Machine-learning estimates, not calculations

We ran ML-predicted r2SCAN+rVV10 on SrAu₂O₄(110) covered by SrCN₂(011̄2) and found that its W_sep is 1.3 J m⁻².
We ran ML-predicted r2SCAN+rVV10 on SiC(110) (zinc blende type) with an Y(0001) overlayer (remark: this method failed its lab check) and found that its W_sep is 3.6 J m⁻².